yeah Ti3GeO has an ML-estimated electrical resistivity of 230 μΩ-cm